Surrogate-model predictions

zinc-blende ZnSe, nearest-neighbor pair of a vacancy on the selenium site and oxygen in place of one selenium atom by ML-predicted HSE06 → energy lowering upon pairing, O_Se(0) + v_Se(+2) → O_Se–v_Se(+2) 0.22 eV
diamond cubic Si (space group Fd-3m), sodium atom at an interstitial site beside a palladium atom occupying a silicon site by ML-predicted HSE06 → energy lowering upon pairing, Pd_Si(0) + Na_i(+1) → Pd_Si–Na_i(+1) 0.24 eV
ZnTe, +1 state of interstitial Mn atoms, zinc-blende by estimated r2SCAN → activation energy for migration 0.32 eV
TiSi2 (space group Fddd), Mn hopping via vacancies, C54, on Si's site, paired with a vacancy of Si by ML-predicted r2SCAN → long-range migration barrier 1.16 eV